Estimated by a model fitted to DFT

Q: What does ML-estimated HSE06 give for In substituting for Cu as a nearest neighbour of Ca on the Cu sublattice in cuprite Cu2O (remark: shallow levels aren't counted)?
A: The transition level for +2/+1 relative to the VBM is 0.65 eV.

Task: estimate the ML-HSE06 result for substitutional Cd on the Hf site in the first coordination shell of Si on the O sublattice in monoclinic HfO2 (remark: shallow levels aren't counted).
Answer: energy of the -2/-3 transition above the valence band top 3.95 eV

Task: estimate the surrogate HSE06 result for Ge substituting for Si next to a V_Si vacancy in silicon (remark: shallow levels aren't counted).
Answer: 0/-1 thermodynamic level (from VBM) 0.71 eV

Q: What does surrogate HSE06 give for the nearest-neighbour pair of Sn on the Y sublattice and the Hf_Y substitutional defect in cubic Y2O3 [Ia-3] (remark: shallow levels aren't counted)?
A: The 0/-1 level, VBM-referenced is 5.08 eV.

Task: estimate the ML-estimated HSE06 result for Be replacing a Ge atom next to Sr replacing a Ge atom in alpha-quartz GeO2 (remark: shallow levels aren't counted).
Answer: location of ε(+2/+1) above the valence band edge 0.77 eV

Q: What does estimated HSE06 give for a complex of the Cl-on-N substitution and W occupying one Ga site at nearest-neighbour separation in wurtzite GaN (remark: shallow levels aren't counted)?
A: The +1/0 ionization level above the VBM is 2.92 eV.

Q: What does ML-predicted HSE06 give for a nearest-neighbor pair of a Co_i interstitial and C in place of one Si atom in 3C-SiC (remark: shallow levels aren't counted)?
A: The E(+2/+1) − E_VBM is 1.16 eV.

Q: What does estimated HSE06 give for one Ge atom in place of a host Hf atom with a vacancy left by a missing O atom as its nearest neighbour in Hf0.5Zr0.5O2 in hafnia's polar orthorhombic form, with Hf and Zr in alternate (001) planes (remark: shallow levels aren't counted)?
A: The ε(+2/0) referenced to the valence band edge is 3.45 eV.

Task: estimate the ML-HSE06 result for an In_Ga substitution next to a Cu_i interstitial in beta-Ga2O3 [C2/m] (remark: shallow levels aren't counted).
Answer: thermodynamic +2/+1 level above the valence band 1.87 eV

Task: estimate the ML-estimated HSE06 result for the Nb_Zr-Nb_Zr pair in monoclinic ZrO2 (remark: shallow levels aren't counted).
Answer: transition level for +1/0 relative to the VBM 3.78 eV

Q: What does estimated HSE06 give for Ga on B's site next to S on N's site in cubic BN (remark: shallow levels aren't counted)?
A: The 0/-1 level, VBM-referenced is 5.48 eV.

Q: What does surrogate HSE06 give for As on the Si site beside an As_Ge substitution in SiGe, ordered as zinc blende (the real alloy is random) (remark: shallow levels aren't counted)?
A: The transition level above valence band (+2/+1) is 0.52 eV.

Task: estimate the ML-predicted HSE06 result for Y on Al's site next to interstitial Cl in alpha-Al2O3 [R-3c] (remark: shallow levels aren't counted).
Answer: thermodynamic charge transition level (+1/0) from the valence band 3.2 eV

Task: estimate the ML-predicted HSE06 result for Mn on Al's site next to interstitial K in w-AlN (remark: shallow levels aren't counted).
Answer: (0/-1) level measured from the valence band maximum 5.56 eV

Q: What does estimated HSE06 give for a nearest-neighbor pair of a lanthanum atom occupying a hafnium site and carbon substituting for oxygen in hafnon, HfSiO4 (remark: shallow levels aren't counted)?
A: The transition level above valence band (0/-1) is 3.45 eV.

Task: estimate the estimated HSE06 result for a Si_P substitution beside Cd replacing an In atom in zinc-blende InP (remark: shallow levels aren't counted).
Answer: location of ε(+2/0) above the valence band edge 0.07 eV